Surrogate-model predictions

m-HfO2, defect pair of substitutional La on the Hf site and substitutional F on the O site (LaHf–FO)
functional: ML-HSE06
pairing energy (positive = bound) for n-type limit, EF = Ec: 0.54 eV